crystal  method  remark  formation energy [eV/atom]
amorphous As23Sb7Se70  ML-r2SCAN+D3  a learned potential made the glass  0.0
Te27As22Si21Ga15Se15 glass  ML-r2SCAN+D3  a learned potential made the glass  -0.1
Al0.51Si0.49O1.18N0.37 glass  ML-r2SCAN  a learned potential made the glass  -2.5
amorphous Fe50Al35Si15 oxide  ML-r2SCAN  a learned potential made the glass  -2.7